Properties predicted by machine learning for known or invented materials:

## InGaAs (31.25% In)/In0.25Al0.75As0.1875Sb0.8125 on a (001) InAs substrate
ML-HSE06+SOC results
remark: this method failed a lab check
valence band lineup (In0.3125Ga0.6875As measured from In0.25Al0.75As0.1875Sb0.8125): 0.0 eV

## InAlP (75% In)/AlGaP (50% Al) on a (001) AlAs0.4375P0.5625 substrate
ML-HSE06+SOC results
remark: this method failed a lab check
valence band lineup (In0.75Al0.25P measured from Al0.5Ga0.5P): 0.3 eV

## InAs/In0.625Ga0.375As0.0625P0.9375 on In0.045Ga0.955As(110)
ML-HSE06+SOC results
remark: this method failed a lab check
valence band lineup (InAs measured from In0.625Ga0.375As0.0625P0.9375): 0.8 eV

## Al0.9375Ga0.0625As0.75P0.25/InAs on GaP(001)
ML-HSE06+SOC results
remark: this method failed a lab check
valence band lineup (Al0.9375Ga0.0625As0.75P0.25 measured from InAs): -1.0 eV

## HgCdS (18.75% Hg)/InP on a (001) GaSb substrate
ML-HSE06+SOC results
remark: this method failed a lab check
valence band lineup (Hg0.1875Cd0.8125S measured from InP): -0.7 eV

## InAlAs (43.75% In)/In0.5Al0.125Ga0.375As on a (001) GaAs0.8125Sb0.1875 substrate
ML-HSE06+SOC results
remark: this method failed a lab check
valence band lineup (In0.4375Al0.5625As measured from In0.5Al0.125Ga0.375As): -0.3 eV

## In0.0625Ga0.9375Sb/Al0.9375Ga0.0625As0.4375Sb0.5625 on InP(001)
ML-HSE06+SOC results
remark: this method failed a lab check
valence band lineup (In0.0625Ga0.9375Sb measured from Al0.9375Ga0.0625As0.4375Sb0.5625): 0.9 eV

## Zn0.375Cd0.625Se/InAs0.3125P0.6875 on GaSb(001)
ML-HSE06+SOC results
remark: this method failed a lab check
valence band lineup (Zn0.375Cd0.625Se measured from InAs0.3125P0.6875): -0.5 eV

## AlAs0.0625Sb0.9375/In0.25Al0.75Sb on InP(001)
ML-HSE06+SOC results
remark: this method failed a lab check
valence band lineup (AlAs0.0625Sb0.9375 measured from In0.25Al0.75Sb): -0.2 eV

## Al0.5625Ga0.4375As0.1875Sb0.8125/In0.125Al0.4375Ga0.4375Sb on a (001) InAs substrate
ML-HSE06+SOC results
remark: this method failed a lab check
valence band lineup (Al0.5625Ga0.4375As0.1875Sb0.8125 measured from In0.125Al0.4375Ga0.4375Sb): -0.2 eV

## CdSSe (31.25% Se)/In0.3125Al0.4375Ga0.25As on a (110) GaAs substrate
ML-HSE06+SOC results
remark: this method failed a lab check
valence band lineup (CdS0.6875Se0.3125 measured from In0.3125Al0.4375Ga0.25As): -1.0 eV

## InAlP (81.25% In)/GaAsSb (62.5% Sb) on a (001) InP substrate
ML-HSE06+SOC results
remark: this method failed a lab check
valence band lineup (In0.8125Al0.1875P measured from GaAs0.375Sb0.625): -1.0 eV

## InGaAs (12.5% In)/InAlP (93.75% In) on a (001) InAs substrate
ML-HSE06+SOC results
remark: this method failed a lab check
valence band lineup (In0.125Ga0.875As measured from In0.9375Al0.0625P): 0.5 eV

## InAlP (18.75% In)/In0.5625Al0.4375As0.6875P0.3125 on a (001) GaAs substrate
ML-HSE06+SOC results
remark: this method failed a lab check
valence band lineup (In0.1875Al0.8125P measured from In0.5625Al0.4375As0.6875P0.3125): -0.6 eV

## GaSb/InAlAs (56.25% In) on a (001) GaP substrate
ML-HSE06+SOC results
remark: this method failed a lab check
valence band lineup (GaSb measured from In0.5625Al0.4375As): 1.2 eV

## In0.6875Ga0.3125As0.5625P0.4375/In0.9375Al0.0625As0.6875Sb0.3125 on GaAs0.4375Sb0.5625(110)
ML-HSE06+SOC results
remark: this method failed a lab check
valence band lineup (In0.6875Ga0.3125As0.5625P0.4375 measured from In0.9375Al0.0625As0.6875Sb0.3125): -0.7 eV

## In0.5Al0.5As/Al0.5625Ga0.4375As on GaAs(001)
ML-HSE06+SOC results
remark: this method failed a lab check
valence band lineup (In0.5Al0.5As measured from Al0.5625Ga0.4375As): 0.2 eV

## AlGaSb (93.75% Al)/MgSTe (37.5% Te) on a (001) CdSe substrate
ML-HSE06+SOC results
remark: this method failed a lab check
valence band lineup (Al0.9375Ga0.0625Sb measured from MgS0.625Te0.375): 1.5 eV

## GeSn (6.25% Sn)/InGaP (50% In) on a (001) GaAs substrate
ML-HSE06+SOC results
remark: this method failed a lab check
valence band lineup (Ge0.9375Sn0.0625 measured from In0.5Ga0.5P): 1.1 eV

## Si0.6875Ge0.3125/In0.125Ga0.875As0.875P0.125 on Si0.5Ge0.5(001)
ML-HSE06+SOC results
remark: this method failed a lab check
valence band lineup (Si0.6875Ge0.3125 measured from In0.125Ga0.875As0.875P0.125): -0.1 eV

## AlGaN (6.25% Al)/MgZnO (25% Mg) on a (10−10) GaN substrate
ML-HSE06+SOC results
remark: this method failed a lab check
valence band lineup (Al0.0625Ga0.9375N measured from Mg0.25Zn0.75O): 0.1 eV

## InPSb (18.75% Sb)/CdSSe (18.75% Se) on a (001) InP substrate
ML-HSE06+SOC results
remark: this method failed a lab check
valence band lineup (InP0.8125Sb0.1875 measured from CdS0.8125Se0.1875): 1.2 eV

## In0.625Ga0.375As0.125P0.875/ZnSTe (68.75% Te) on a (001) GaAs0.375Sb0.625 substrate
ML-HSE06+SOC results
remark: this method failed a lab check
valence band lineup (In0.625Ga0.375As0.125P0.875 measured from ZnS0.3125Te0.6875): 0.0 eV

## InAlSb (6.25% In)/In0.4375Ga0.5625As0.125Sb0.875 on a (001) AlP0.0625Sb0.9375 substrate
ML-HSE06+SOC results
remark: this method failed a lab check
valence band lineup (In0.0625Al0.9375Sb measured from In0.4375Ga0.5625As0.125Sb0.875): -0.4 eV